BaZnOS (010)/ZrSe$_2$ (0001) heterointerface by ML-r2SCAN+rVV10 with HSE06 band edges → VBO (BaZnOS − ZrSe$_2$) -0.5 eV
FeP$_2$ (010)/GaP (110) heterointerface by ML-r2SCAN+rVV10 with HSE06 band edges → VBO (FeP$_2$ − GaP) -0.5 eV
SrH$_2$ (011)/CuInS$_2$ (101) heterointerface by ML-r2SCAN+rVV10 with HSE06 band edges → VBO (SrH$_2$ − CuInS$_2$) -1.3 eV
C2/c Y2MoO6(010) on P63/mmc MoSe2(0001) by ML-r2SCAN+rVV10 with HSE06 band edges → VBO (Y$_2$MoO$_6$ − MoSe$_2$) -2.3 eV
FeP$_2$ (101)/Bi$_2$GeTe$_4$ (0001) heterointerface by ML-r2SCAN+rVV10 with HSE06 band edges → VBO (FeP$_2$ − Bi$_2$GeTe$_4$) -0.2 eV
P-3m1 TiS2(0001) on Pbca HfO2(010) by ML-r2SCAN+rVV10 with HSE06 band edges → VBO (TiS$_2$ − HfO$_2$) 2.2 eV
R-3c ScBO3(10-11) on Cmcm TlI(111), fit 3 by ML-r2SCAN+rVV10 with HSE06 band edges → VBO (ScBO$_3$ − TlI) -2.5 eV
GaAs (110)/BaSnO$_3$ (110) heterointerface, coincidence cell 2 by ML-r2SCAN+rVV10 with HSE06 band edges → VBO (GaAs − BaSnO$_3$) 3.0 eV
ZnTe (110)/Ba$_2$BiSbO$_6$ (11$\bar{2}$0) heterointerface by ML-r2SCAN+rVV10 with HSE06 band edges → VBO (ZnTe − Ba$_2$BiSbO$_6$) 1.2 eV
Fm-3m Mg2Si(110) on I41/amd ScPO4(100) by ML-r2SCAN+rVV10 with HSE06 band edges → VBO (Mg$_2$Si − ScPO$_4$) 5.0 eV
BaO (100)/Cu$_3$VSe$_4$ (110) heterointerface by ML-r2SCAN+rVV10 with HSE06 band edges → VBO (BaO − Cu$_3$VSe$_4$) -0.5 eV
CaMoO$_4$ (112)/Ca$_4$Sb$_2$O (001) heterointerface by ML-r2SCAN+rVV10 with HSE06 band edges → VBO (CaMoO$_4$ − Ca$_4$Sb$_2$O) -4.5 eV
WO$_3$ (001)/CaZnF$_4$ (112) heterointerface by ML-r2SCAN+rVV10 with HSE06 band edges → VBO (WO$_3$ − CaZnF$_4$) 1.1 eV
CaTiO$_3$ (100)/Cs$_2$S$_3$ (010) heterointerface by ML-r2SCAN+rVV10 with HSE06 band edges → VBO (CaTiO$_3$ − Cs$_2$S$_3$) -2.3 eV
AlInP$_2$ (100) [zincblende (110)]/BI (001) (Cmcm) heterointerface by ML-r2SCAN+rVV10 with HSE06 band edges → VBO (AlInP$_2$ − BI) 0.0 eV
SnO$_2$ (101)/ferroelectric orthorhombic ZrO$_2$ (100) heterointerface by ML-r2SCAN+rVV10 with HSE06 band edges → VBO (SnO$_2$ − ZrO$_2$) 0.2 eV